Estimated by a model fitted to DFT

formula	space group	case	functional	result
beta-trisilicon tetranitride	-	defect pair of K at an interstitial site and Si-site Be (K_i–Be_Si)	ML-estimated DFT-HSE06	binding energy (energy released on pairing) for Be_Si^{0} + K_i^{+} ⇌ (Be_Si-K_i)^{+} 0.98 eV
monoclinic HfO2	P21/c	Br on O's site next to Zr on Hf's site	ML-predicted DFT-HSE06	binding energy (energy released on pairing) for neutral pair from neutral constituents 0.32 eV
3C-carborundum	F-43m	defect pair of C-site S and Si-site P (S_C–P_Si)	estimated DFT-HSE06	binding energy (energy released on pairing) for p-type limit, E_F = E_v -1.47 eV
wurtzite ZnO	P63mc	C on O's site next to Mg on Zn's site	estimated DFT-HSE06	binding energy (energy released on pairing) for E_F = E_v + E_g/2 -0.35 eV
elemental silicon-I	-	defect pair of a substitutional Pt atom and a substitutional Ge atom (Pt_Si–Ge_Si)	ML-DFT-HSE06	binding energy (energy released on pairing) for n-type limit, E_F = E_c 0.01 eV
zinc-blende aluminium arsenide	-	defect pair of Co at an interstitial site and Al-site Si (Co_i–Si_Al)	estimated DFT-HSE06	binding energy (energy released on pairing) for Si_Al^{+} + Co_i^{+} ⇌ (Si_Al-Co_i)^{2+} -0.42 eV
wurtzite aluminium nitride	-	defect pair of Al-site Zn and Al-site Y (Zn_Al–Y_Al)	ML-DFT-HSE06	binding energy (energy released on pairing) for E_F = E_v + E_g/2 0.05 eV
m-zirconium(IV) oxide	-	defect pair of F at an interstitial site and an O vacancy (F_i–V_O)	surrogate DFT-HSE06	binding energy (energy released on pairing) for V_O^{0} + F_i^{-} ⇌ (V_O-F_i)^{-} 0.75 eV
β-Ga2O3	C2/m	Be on Ga's site next to Cu on Ga's site	ML-estimated DFT-HSE06	binding energy (energy released on pairing) for Be_Ga^{-} + Cu_Ga^{0} ⇌ (Be_Ga-Cu_Ga)^{-} 0.28 eV
α-quartz GeO2	P3121	Ca on Ge's site next to Cu on Ge's site	ML-estimated DFT-HSE06	binding energy (energy released on pairing) for Ca_Ge^{-} + Cu_Ge^{-} ⇌ (Ca_Ge-Cu_Ge)^{2-} 0.83 eV
zinc-blende GaP	F-43m	S on P's site next to Zr on Ga's site	ML-predicted DFT-HSE06	binding energy (energy released on pairing) for S_P^{+} + Zr_Ga^{-} ⇌ (S_P-Zr_Ga)^{0} 0.89 eV
tetragonal strontium titanium trioxide	I4/mcm	defect pair of Sr-site Ga and Ti-site Cd (Ga_Sr–Cd_Ti)	surrogate DFT-HSE06	binding energy (energy released on pairing) for neutral pair from neutral constituents 2.69 eV
alpha-aluminum(III) oxide	-	defect pair of Al-site Sn and Al-site K (Sn_Al–K_Al)	ML-DFT-HSE06	binding energy (energy released on pairing) for E_F = E_v + E_g/2 1.12 eV
hafnium zirconate	Pc	defect pair of an O vacancy and Hf-site P (V_O–P_Hf), ordered alloy structure	estimated DFT-HSE06	binding energy (energy released on pairing) for neutral pair from neutral constituents 1.26 eV
alpha-calcium difluoride	-	defect pair of Be at an interstitial site and Ca-site Mo (Be_i–Mo_Ca)	ML-DFT-HSE06	binding energy (energy released on pairing) for Mo_Ca^{0} + Be_i^{2+} ⇌ (Mo_Ca-Be_i)^{2+} 0.75 eV
alpha-quartz SiO2	P3221	S on O's site next to interstitial F	estimated DFT-HSE06	binding energy (energy released on pairing) for neutral pair from neutral constituents 1.96 eV